Estimated by a model fitted to DFT

cubic In2O3, silicon at an oxygen site next to a fluorine atom at an interstitial site; estimated HSE06 (remark: shallow levels aren't counted); ε(+3/+1) above the valence band maximum 2.06 eV
monoclinic ZrO2 [P21/c], B on Zr's site next to Hf on Zr's site; ML-HSE06 (remark: shallow levels aren't counted); transition level for -1/-2 relative to the VBM 5.06 eV
cubic Y2O3, Al at an Y site paired with Mg at an Y site; ML-HSE06 (remark: shallow levels aren't counted); +1/0 charge-state transition energy above the VBM 1.17 eV
rutile TiO2, substitutional N on the O site adjacent to C on the O sublattice; ML-estimated HSE06 (remark: shallow levels aren't counted); transition level above valence band (+1/-1) 2.91 eV
monoclinic HfO2 [P21/c], complex of Nb substituting for Hf and Ti replacing a Hf atom; ML-estimated HSE06 (remark: shallow levels aren't counted); thermodynamic +2/+1 level above the valence band 0.13 eV
2H-MoS2 [P63/mmc], Ag_Mo-Ge_Mo complex; ML-estimated HSE06 (remark: shallow levels aren't counted); 0/-1 ionization level above the VBM 0.13 eV
alpha-BeO, single F atom replacing O and Nb on the Be sublattice side by side; ML-predicted HSE06 (remark: shallow levels aren't counted); transition level above valence band (+2/+1) 5.53 eV
quartz (SiO2) [P3221], complex of B replacing a Si atom and substitutional Li on the Si sublattice; ML-HSE06 (remark: shallow levels aren't counted); ε(-3/-4) above the valence band maximum 5.55 eV
cubic diamond (C), nearest-neighbour pair of the Se_C substitutional defect and the Zn_C substitutional defect; estimated HSE06 (remark: shallow levels aren't counted); (+1/0) level measured from the valence band maximum 1.44 eV
crystalline InGaZnO4, with Ga and Zn ordered in rows, Al substituting for Ga as a nearest neighbour of the N interstitial; estimated HSE06 (remark: shallow levels aren't counted); ε(+3/+2) referenced to the valence band edge 0.17 eV
α-Al2O3 [R-3c], Re on the Al site next to Zr at an Al site; ML-estimated HSE06 (remark: shallow levels aren't counted); position of the +1/0 level above the VBM 5.51 eV
β-Si3N4 [P63/m], nearest-neighbor pair of substitutional P on the N sublattice and K on the Si site; ML-estimated HSE06 (remark: shallow levels aren't counted); thermodynamic -2/-3 level above the valence band 3.71 eV